Estimates, from a fitted model

For each compound: ML-estimated bulk modulus [GPa]; ML-estimated Debye temperature θ_D [kelvins]
Mg0.12Co0.88O: 174, 520
Os4YAs12: 146, 359
Li3As7: 30.3, 269
BaCe0.8Y0.2O2.925: 106, 372
Dy2O7Zr2: 169, 517
CoNbP: 219, 496
W0.92Ge0.85P0.15: 221, 386
CaZn7O12: 138, 441
Mg0.215Fe0.6858Co0.0762O: 157, 512
SnCr2C: 148, 374
BaNi1.48Co0.52As2: 67, 254
Tm0.03Tb0.97FeO3: 184, 486
MgLi2C2O6: 70, 600
GePt3O8: 258, 450
Eu4Mg3Ir3: 59, 180
SnTe2 (tin ditelluride): 29.0, 153